Estimates from a network trained on simulations for known or invented materials.

| formula | space group | system | theory | electron band mass [m0] |
|---|---|---|---|---|
| KRb2PdPtS9 | Fmmm | - | ML-r²SCAN+rVV10 | 3.0 |
| GeMn7Nd7O9Sb7 | P-1 | - | ML-r2SCAN | 1.99 |
| Sr2La6Cu3TiO16 | Cmmm | - | ML-r2SCAN | 2.46 |
| LuMnRbTe3 | Cmcm | carriers: electrons | ML-HSE06 with spin-orbit coupling where it matters | 1.42 |